Values estimated by a neural network:

compound & theory & conduction offset (film less substrate) [eV] \\
\hline
ZnAl2Se4(100) (I-4)/CuInS2(101) (I-42d) interface & ML-r2SCAN+rVV10 with HSE06 band edges & 1.0 \\
CuBr(110) (F-43m)/SnO2(110) (P42/mnm) interface, coincidence cell 2 & ML-r2SCAN+rVV10 with HSE06 band edges & 1.8 \\